Estimated by a model fitted to DFT

Within surrogate r2SCAN+rVV10, P63/mmc C(0001) on Pm-3m ScAl3(110) is found to have a work of interfacial separation of 0.45 J/m2. Within surrogate r2SCAN+rVV10, orthorhombic AlInN2(010) [wurtzite (10-10)] with a tetragonal FePt(101) overlayer (remark: this method failed a lab check: work of separation) is found to have a work of interfacial separation of 1.77 J/m2. the interface between Y(0001) and LiNbO3(11−20) was studied in surrogate r2SCAN+rVV10 (remark: this method failed a lab check: a work of adhesion's change between two substrates), where its work of separation (WoS) equals 2.51 J/m2. orthorhombic GeSe(100) with a face-centered cubic Rh(100) overlayer was studied in surrogate r2SCAN+rVV10 (remark: this method failed a lab check: work of separation), where its work of interfacial separation equals 2.75 J/m2. t-ZrO2(001) with an antifluorite K2S(110) overlayer was studied in surrogate r2SCAN+rVV10, where its work of interfacial separation equals 0.64 J/m2. Within surrogate r2SCAN+rVV10, orthorhombic IrSi(010) with a hexagonal MoP(10-11) overlayer is found to have a work of interfacial separation of 3.62 J/m2. Within surrogate r2SCAN+rVV10, cubic KBr(110) with an orthorhombic perovskite YScO3(100) overlayer is found to have a work of interfacial separation of 0.56 J/m2. Within surrogate r2SCAN+rVV10, tetragonal Zr3Te(100) with a cubic V3Sn(100) overlayer is found to have a work of interfacial separation of 3.31 J/m2. Within surrogate r2SCAN+rVV10, orthorhombic Bi2O2S(110) with a hexagonal Nb2GaC(0001) overlayer (remark: this method failed a lab check: work of separation) is found to have a work of interfacial separation of 3.11 J/m2. ε-ZnO2H2(001) with a body-centered cubic Nb(110) overlayer was studied in surrogate r2SCAN+rVV10 (remark: this method failed a lab check: work of separation), where its work of interfacial separation equals 2.19 J/m2. hexagonal InN(11-20) with a β-ZrMo2O8(001) overlayer was studied in surrogate r2SCAN+rVV10, where its work of interfacial separation equals 0.92 J/m2. hexagonal Ho(0001) with a body-centered cubic W(110) overlayer was studied in surrogate r2SCAN+rVV10, where its work of interfacial separation equals 3.64 J/m2. Within surrogate r2SCAN+rVV10, wolframite-type InNbO4(110) with a tetragonal Cu2ZnGeS4(001) overlayer is found to have a work of interfacial separation of 0.68 J/m2. Within surrogate r2SCAN+rVV10, the interface between Cu(001) and La-terminated La2SiO5(010) (remark: this method failed a lab check: a work of adhesion's change between two substrates) is found to have a work of separation (WoS) of 0.96 J/m2. cotunnite-type BaH2(100) with a tetragonal Hf3Ge2(111) overlayer was studied in surrogate r2SCAN+rVV10 (remark: this method failed a lab check: work of separation), where its work of interfacial separation equals 1.68 J/m2. Pm-3m CuAu3(100) on I4/mcm Hf2Si(211) was studied in surrogate r2SCAN+rVV10, where its work of interfacial separation equals 3.59 J/m2. Within surrogate r2SCAN+rVV10, cubic SrF2(111) with a rhombohedral KLaO2(0001) overlayer is found to have a work of interfacial separation of 0.16 J/m2. Within surrogate r2SCAN+rVV10, cubic CdF2(111) with a monoclinic CoGe(001) overlayer (remark: this method failed a lab check: work of separation) is found to have a work of interfacial separation of 1.07 J/m2. face-centered cubic Rh(110) with a hexagonal NiAs(10-10) overlayer was studied in surrogate r2SCAN+rVV10, where its work of interfacial separation equals 3.52 J/m2. Within surrogate r2SCAN+rVV10, P63/mmc Zn(0001) on F-43m AlP(111)A (remark: this method failed a lab check: work of separation) is found to have a work of interfacial separation of 1.17 J/m2. Fm-3m SrSe(100) on F-43m BP(100) was studied in surrogate r2SCAN+rVV10, where its work of interfacial separation equals 1.5 J/m2. Within surrogate r2SCAN+rVV10, P-6m2 MoP(0001) on I4/mcm Zr2Si(101) is found to have a work of interfacial separation of 4.1 J/m2. Within surrogate r2SCAN+rVV10, Pm-3m Ti3AlC(100) on R-3m KTbS2(10-14) (remark: this method failed a lab check: work of separation) is found to have a work of interfacial separation of 1.89 J/m2. Within surrogate r2SCAN+rVV10, trigonal Mg3Nb6O11(10-10) with a wurtzite-stannite Cu2MgSiS4(010) overlayer is found to have a work of interfacial separation of 1.1 J/m2.